fwiw the ML-estimated total thermal conductivity of SbWS is 10.2 W/(m K)